Machine-learning estimates for materials that may not exist

Task: estimate the ML-DFT (r2SCAN) result for the (201) Y2Ni surface (Pnma, #62).
Answer: surface energy 1.1 J/m²

Task: estimate the ML-DFT-PBEsol result for the (103) HfPd2 surface (I4/mmm, #139).
Answer: surface energy 1.9 J/m²

Task: estimate the ML-DFT-PBEsol result for the (131) RbKLi2O2 surface (C2/m, #12).
Answer: surface energy 0.3 J/m²

Q: What does ML-DFT (r2SCAN) give for the (100) Zr4CN3 surface (I4/mmm, #139)?
A: The surface energy is 1.6 J/m².